{"compound": "film of largely disordered Lu on a-HfSiO4", "method": "ML-r2SCAN meta-GGA", "remark": "a learned potential made the glass", "work per unit area to separate the interface without relaxation [J/m²]": 4.14}
{"compound": "Co3Ni on amorphous ZrO2", "method": "ML-r2SCAN meta-GGA", "remark": "a learned potential made the glass", "work per unit area to separate the interface without relaxation [J/m²]": 1.94}
{"compound": "crystalline NbW on amorphous HfSiO4", "method": "ML-r2SCAN meta-GGA", "remark": "a learned potential made the glass", "work per unit area to separate the interface without relaxation [J/m²]": 2.12}
{"compound": "film of Fe3Ca on a-Al2O3", "method": "ML-r2SCAN meta-GGA", "remark": "a learned potential made the glass", "work per unit area to separate the interface without relaxation [J/m²]": 2.20}
{"compound": "film of GaY on a-ZrO2", "method": "ML-r2SCAN meta-GGA", "remark": "a learned potential made the glass", "work per unit area to separate the interface without relaxation [J/m²]": 3.56}
{"compound": "film of BiPb on a-HfO2", "method": "ML-r2SCAN meta-GGA", "remark": "a learned potential made the glass", "work per unit area to separate the interface without relaxation [J/m²]": 0.22}
{"compound": "film of crystalline SnC on a-HfO2", "method": "ML-r2SCAN meta-GGA", "remark": "a learned potential made the glass", "work per unit area to separate the interface without relaxation [J/m²]": 1.32}
{"compound": "film of RhZr on a-ZrO2, with 2 interfacial O atoms per nm²", "method": "ML-r2SCAN meta-GGA", "remark": "a learned potential made the glass", "work per unit area to separate the interface without relaxation [J/m²]": 3.97}
{"compound": "AgAl on amorphous Al2O3", "method": "ML-r2SCAN meta-GGA", "remark": "a learned potential made the glass", "work per unit area to separate the interface without relaxation [J/m²]": 1.29}
{"compound": "film of CrTa on a-HfO2", "method": "ML-r2SCAN meta-GGA", "remark": "a learned potential made the glass", "work per unit area to separate the interface without relaxation [J/m²]": 3.25}
{"compound": "film of Ti3Lu on a-Al2O3", "method": "ML-r2SCAN meta-GGA", "remark": "a learned potential made the glass", "work per unit area to separate the interface without relaxation [J/m²]": 4.05}
{"compound": "film of Ir3Al on a-HfSiO4", "method": "ML-r2SCAN meta-GGA", "remark": "a learned potential made the glass", "work per unit area to separate the interface without relaxation [J/m²]": 1.42}
{"compound": "film of Mo3Sr on a-HfO2", "method": "ML-r2SCAN meta-GGA", "remark": "a learned potential made the glass", "work per unit area to separate the interface without relaxation [J/m²]": 2.46}
{"compound": "film of TcNi on a-HfSiO4", "method": "ML-r2SCAN meta-GGA", "remark": "a learned potential made the glass", "work per unit area to separate the interface without relaxation [J/m²]": 1.20}
{"compound": "crystalline Lu3AgN4 on amorphous HfO2 with 2 O/nm² between them", "method": "ML-r2SCAN meta-GGA", "remark": "a learned potential made the glass", "work per unit area to separate the interface without relaxation [J/m²]": 3.55}
{"compound": "film of crystalline PtZn on a-ZrO2", "method": "ML-r2SCAN meta-GGA", "remark": "a learned potential made the glass", "work per unit area to separate the interface without relaxation [J/m²]": 1.34}
{"compound": "film of largely disordered MgRu on a-HfO2", "method": "ML-r2SCAN meta-GGA", "remark": "a learned potential made the glass", "work per unit area to separate the interface without relaxation [J/m²]": 3.50}
{"compound": "film of Pt3Sr on a-Al2O3", "method": "ML-r2SCAN meta-GGA", "remark": "a learned potential made the glass", "work per unit area to separate the interface without relaxation [J/m²]": 1.54}
{"compound": "Mo3Al on amorphous HfO2", "method": "ML-r2SCAN meta-GGA", "remark": "a learned potential made the glass", "work per unit area to separate the interface without relaxation [J/m²]": 2.34}
{"compound": "crystalline TiZrN2 on amorphous Al2O3", "method": "ML-r2SCAN meta-GGA", "remark": "a learned potential made the glass", "work per unit area to separate the interface without relaxation [J/m²]": 1.57}
{"compound": "Ag3V on amorphous ZrO2", "method": "ML-r2SCAN meta-GGA", "remark": "a learned potential made the glass", "work per unit area to separate the interface without relaxation [J/m²]": 0.94}
{"compound": "film of Ag3Sc on a-HfO2", "method": "ML-r2SCAN meta-GGA", "remark": "a learned potential made the glass", "work per unit area to separate the interface without relaxation [J/m²]": 2.37}
{"compound": "film of Ni3La on a-HfSiO4", "method": "ML-r2SCAN meta-GGA", "remark": "a learned potential made the glass", "work per unit area to separate the interface without relaxation [J/m²]": 1.70}
{"compound": "film of crystalline Nb3Ta on a-Al2O3, with 7 interfacial O atoms per nm²", "method": "ML-r2SCAN meta-GGA", "remark": "a learned potential made the glass", "work per unit area to separate the interface without relaxation [J/m²]": 1.75}
{"compound": "film of crystalline PdRe on a-Al2O3, with 2 interfacial O atoms per nm²", "method": "ML-r2SCAN meta-GGA", "remark": "a learned potential made the glass", "work per unit area to separate the interface without relaxation [J/m²]": 1.78}
{"compound": "film of crystalline Ti3Nb on a-ZrO2", "method": "ML-r2SCAN meta-GGA", "remark": "a learned potential made the glass", "work per unit area to separate the interface without relaxation [J/m²]": 4.70}
{"compound": "MgIr on amorphous HfO2", "method": "ML-r2SCAN meta-GGA", "remark": "a learned potential made the glass", "work per unit area to separate the interface without relaxation [J/m²]": 2.68}
{"compound": "film of CdPt on a-HfO2, with 7 interfacial O atoms per nm²", "method": "ML-r2SCAN meta-GGA", "remark": "a learned potential made the glass", "work per unit area to separate the interface without relaxation [J/m²]": 3.19}
{"compound": "film of IrW on a-Al2O3", "method": "ML-r2SCAN meta-GGA", "remark": "a learned potential made the glass", "work per unit area to separate the interface without relaxation [J/m²]": 2.32}
{"compound": "crystalline Ni3Al on amorphous HfO2", "method": "ML-r2SCAN meta-GGA", "remark": "a learned potential made the glass", "work per unit area to separate the interface without relaxation [J/m²]": 1.76}
{"compound": "film of Ti on a-HfSiO4", "method": "ML-r2SCAN meta-GGA", "remark": "a learned potential made the glass", "work per unit area to separate the interface without relaxation [J/m²]": 3.30}
{"compound": "film of TiMg on a-Al2O3", "method": "ML-r2SCAN meta-GGA", "remark": "a learned potential made the glass", "work per unit area to separate the interface without relaxation [J/m²]": 1.97}